Within ML-HSE06 hybrid DFT, Ba₂Sr₂MnGeWSbO₁₂ (No. 77) is found to have an estimated bandgap energy of 1.83 eV.

Within ML-HSEsol, Al₂₄Sc₇LaN₃₂ (No. 35) is found to have an estimated bandgap energy of 3.79 eV.

Within ML-HSE06 hybrid DFT, C16H10V3N7S3 (P1) is found to have an estimated bandgap energy of 1.67 eV.

InSbO₃ (No. 62) was studied in ML-HSE06 hybrid DFT, where its estimated bandgap energy equals 2.99 eV.

SnMn₂PbCl₈ (No. 10) was studied in ML-HSE06 hybrid DFT, where its estimated bandgap energy equals 3.63 eV.

Within ML-HSE06 hybrid DFT, GaNiY₃S₇ (No. 173) is found to have an estimated bandgap energy of 2.86 eV.

Within ML-HSE06 hybrid DFT, Yb₂GaGeO₅N (No. 8) is found to have an estimated bandgap energy of 3.73 eV.

Sr₂O₂F₂ (No. 11) was studied in ML-HSE06 hybrid DFT, where its estimated bandgap energy equals 5.20 eV.

Ag₃TbTe₃ (No. 148) was studied in ML-HSE06 hybrid DFT (remark: 4f levels left out), where its estimated bandgap energy equals 1.67 eV.

Within ML-HSE06 hybrid DFT, Zn₄TiBa (No. 191) is found to have an estimated bandgap energy of 0.00 eV.

Within ML-HSE06 hybrid DFT, LiPb₂F₇ (No. 15) is found to have an estimated bandgap energy of 3.64 eV.

Within ML-HSE06 hybrid DFT, MnV14Ge7As3O50 (P1) is found to have an estimated bandgap energy of 2.25 eV.

Within ML-HSE06 hybrid DFT, Sn₃Ag₂Se₈ (No. 12) is found to have an estimated bandgap energy of 0.00 eV.

Ca9B8O2N12S5 (C2) was studied in ML-HSE06 hybrid DFT, where its estimated bandgap energy equals 1.73 eV.

rubidium orthoborate (Rb₃BO₃) (No. 14) was studied in ML-DD-RSH-CAM, where its estimated bandgap energy equals 6.66 eV.

PtCd₂O₄ (No. 55) was studied in ML-HSE06 hybrid DFT, where its estimated bandgap energy equals 2.05 eV.

Within ML-HSE06 hybrid DFT, KLiB2Cl4 (I222) is found to have an estimated bandgap energy of 5.07 eV.

Bi₂Te₂S (No. 160) was studied in ML-HSE06 hybrid DFT, where its estimated bandgap energy equals 0.92 eV.

Within ML-HSE06 hybrid DFT, AgRbPSeS₂ (No. 12) is found to have an estimated bandgap energy of 2.56 eV.

Ba₃Ge₆O₁₂N₂ (No. 148) was studied in ML-HSE06 hybrid DFT, where its estimated bandgap energy equals 4.83 eV.

cubic double perovskite GaSr₂SbO₆ was studied in ML-HSE06 hybrid DFT, where its estimated bandgap energy equals 2.89 eV.

Within ML-HSE06 with spin-orbit coupling, Ca₈Bi₄H₂Rh (No. 139) is found to have an estimated bandgap energy of 0.17 eV.

Within ML-HSE06 hybrid DFT, Be₉C₃N₂ (No. 10) is found to have an estimated bandgap energy of 2.22 eV.

Within ML-HSE06 hybrid DFT, MoK₄O₅ (No. 82) is found to have an estimated bandgap energy of 4.24 eV.